ML estimates for materials that may not exist (not calculations):

At the ML-DFT-r2SCAN level, intermetallic La2Rh2Sn in C2/c, monoclinic shows an ω_p of 2.46 eV.
According to ML-DFT-r2SCAN, intermetallic Ba2La3Sc4Cu27 in P63/mmc, hexagonal has an ω_p of 2.81 eV.
At the ML-DFT-r2SCAN level, intermetallic Zn4CuPdPt2 in Pmmm, orthorhombic shows an ω_p of 6.95 eV.
At the ML-DFT-r2SCAN level, platinum germanide (Pt4Ge) in P-421c, tetragonal shows an ω_p of 3.16 eV.
At the ML-DFT-r2SCAN level, Y6AgSb3Pd5Au in P-4m2 shows an ω_p of 2.97 eV.
According to ML-r2SCAN+rVV10, Sn2Sc6SbTe3 in C2/m, monoclinic has an ω_p of 2.94 eV.
According to ML-DFT-r2SCAN, intermetallic Pt2ZrGa in Fm-3m, cubic has an ω_p of 5.56 eV.
According to ML-r2SCAN+U, cerium indium iron oxide (Ce2InFe2O6) in C2/m, monoclinic has an ω_p of 0.93 eV.
According to ML-DFT-r2SCAN, intermetallic VCoRu in Cmcm, orthorhombic has an ω_p of 3.81 eV.
At the ML-DFT-r2SCAN level, intermetallic La4TiBi12 in Im-3m, cubic shows an ω_p of 3.98 eV.
At the ML-DFT-r2SCAN level, intermetallic Rh7Ga in Fm-3m, cubic shows an ω_p of 7.13 eV.
According to ML-DFT-r2SCAN, intermetallic La4Ti3Rh2 in P2/m, monoclinic has an ω_p of 1.98 eV.
According to ML-DFT-r2SCAN, ordered Ba2.5Sr1.5Pt in Ibam, orthorhombic has an ω_p of 1.56 eV.
At the ML-DFT-r2SCAN level, iron chromium germanide (Fe2CrGe) in F-43m, cubic shows an ω_p of 3.48 eV.
According to ML-DFT-r2SCAN, titanium niobium nickel boride (TiNb6NiB10) in Cmcm, orthorhombic has an ω_p of 3.26 eV.
At the ML-DFT-r2SCAN level, ZrCo4Ga8 in I4/mmm shows an ω_p of 3.18 eV.